According to ML-r2SCAN+rVV10, the (010) surface of NaTaS6 (space group Cc) has an IP of 5.30 eV.